formula, symmetry, method, reflectivity (550 nm) [%]
Zr8Zn3Cu5Ni18Ir2, I-4m2, ML-DFT (r2SCAN), 56.6
La4TiGaN, Cmcm, ML-DFT (r2SCAN), 54.8
Sn3RhAu2Al3 intermetallic, P-62m, ML-DFT (r2SCAN), 63.0
Mg2AlIn2 intermetallic, P4/m, ML-DFT (r2SCAN), 85.0
manganese nickel sulfide MnNi8S2, C2/m, ML-DFT (r2SCAN), 57.2
Zr6PtPb intermetallic, Pm-3, ML-DFT (r2SCAN), 67.0
LaMgZn3Ru6 intermetallic, C2/m, ML-DFT (r2SCAN), 62.2
Rh5PtNiCo5Sc12, Cmmm, ML-DFT (r2SCAN), 43.7
magnesium iridium germanide MgIrGe, Pnma, ML-DFT (r2SCAN), 47.5
Y2V4CuSi4Au, Pm, ML-DFT (r2SCAN), 50.1
ordered In0.25Al0.75, I4/mmm, ML-DFT (r2SCAN), 90.8
cobalt aluminum silicide Co6AlSi5, Immm, ML-DFT (r2SCAN), 41.3
Zr2WIn intermetallic, P4/mmm, ML-DFT (r2SCAN), 51.3
Sn2Ti6CN, P4/mmm, ML-DFT (r2SCAN), 47.7
Ta4MoRh intermetallic, P4/mmm, ML-DFT (r2SCAN), 59.5
Ca2Ag4Zn3Ga intermetallic, P-4m2, ML-DFT (r2SCAN), 82.0
Sc2Ru3Zr2 intermetallic, P-6m2, ML-DFT (r2SCAN), 54.4
scandium gallium beryllium nitride Sc2GaBeN, P4/mmm, ML-DFT (r2SCAN), 48.1
Ti3Ce3SbC5, R3, ML-DFT (r2SCAN), 44.1
ScIr2Au intermetallic, I4mm, ML-DFT (r2SCAN), 58.6
W3Rh2Cu3 intermetallic, Immm, ML-DFT (r2SCAN), 61.2
ordered CuMg0.5Zn1.5Au2, P-4m2, ML-DFT (r2SCAN), 72.6
BaSr7ZrSn17Au6, I4/mcm, ML-DFT (r2SCAN), 54.2
NiMn2PN, P4/mmm, ML-DFT (r2SCAN), 47.5
Ni8Zn2P, P4/mmm, ML-DFT (r2SCAN), 64.3
CuSnMg2 intermetallic, Cmmm, ML-r2SCAN+rVV10, 70.2
zirconium rhodium arsenide Zr3Rh4As4, Pm, ML-DFT (r2SCAN), 48.5
Mg16MnPd4Ru, C2/m, ML-DFT (r2SCAN), 64.9
BaSr15Zr4VCu5, P4/mmm, ML-DFT (r2SCAN), 55.1
TbAuAl intermetallic, Pnma, ML-DFT (r2SCAN), 52.0
Zr6CaPt intermetallic, Pm-3, ML-DFT (r2SCAN), 65.2
MnAgZn3 intermetallic, P2_1/m, ML-DFT (r2SCAN), 62.8